| crystal | symmetry | case | theory | result |
|---|---|---|---|---|
| MgPd4Cu | C2/m | (401) surface | an ML model of the study of adsorption in HSE06 (starting from r2SCAN's structures) | CO adsorption energy (HSE06) -1.88 eV |
| Zn2AlPTe2 | Cmc21 | (110) surface | an ML model of the study of adsorption in HSE06+D4 (starting from r2SCAN+rVV10's structures) | energy of adsorption of oxygen from D4-corrected HSE06 0.52 eV |
| ScZrTiOs2Ir | P4mm | (100) surface | ML-RPBE | RPBE-calculated chlorine adsorption energy ΔE_Cl* -2.26 eV |
| ordered Sb2Te1.5S1.5(11-20) slab | R3m, No. 160 | - | ML-RPBE | DFT-RPBE COOH adsorption energy 0.29 eV |
| Nd2CaPtO6 (neodymium calcium platinum oxide) | P21/c, No. 14 | (011) face | ML-RPBE | RPBE-calculated oxygen adsorption energy ΔE_O* 1.78 eV |
| Zr2TiHg3 intermetallic | I4/mmm, No. 139 | (101) face | ML-RPBE | RPBE-calculated chlorine adsorption energy ΔE_Cl* -2.14 eV |
| ordered Hg0.25Cd0.75Te(102) slab | I-42m, No. 121 | - | an ML model of the study of adsorption in HSE06 (starting from r2SCAN's structures) | H adsorption energy (HSE06) 1.36 eV |
| CaPtZn2 intermetallic | Pnma, No. 62 | (210) face | ML-RPBE | DFT-RPBE OH adsorption energy -1.08 eV |
| Sc3Pd4Al | I4/mmm | (116) surface | ML-RPBE | RPBE-calculated oxygen adsorption energy ΔE_O* -2.00 eV |
| AgZn2InO4 (silver zinc indium oxide) | I-42m, No. 121 | (102) face | ML-DFT-r2SCAN | *CO adsorption energy ΔE from r2SCAN -0.90 eV |
| CuTiTe (copper titanium telluride) | P4/nmm, No. 129 | (001) face | ML-RPBE | RPBE-calculated hydrogen adsorption energy ΔE_H* 0.60 eV |
| TiAg intermetallic | P4/nmm, No. 129 | (001) face | an ML model of the study of adsorption in HSE06 (starting from r2SCAN's structures) | H adsorption energy (HSE06) 0.17 eV |
| K2HgTe2 | I-42d | (102) surface | an ML model of the study of adsorption in HSE06 (starting from r2SCAN+rVV10's structures) | CO adsorption energy (HSE06) -0.12 eV |
| Ba2NiWO6 | I4/m | (101) surface | ML-RPBE | RPBE-calculated nitrogen adsorption energy ΔE_N* 2.03 eV |
| LaSc2Ga8N11 (lanthanum scandium gallium nitride) | P21/m, No. 11 | (113) face | an ML model of the study of adsorption in HSE06 (starting from r2SCAN's structures) | CO adsorption energy (HSE06) -1.18 eV |
| Ti2Nb3Zn2 intermetallic | C2/m, No. 12 | (310) face | ML-DFT-r2SCAN | Ead of S using r²SCAN -3.60 eV |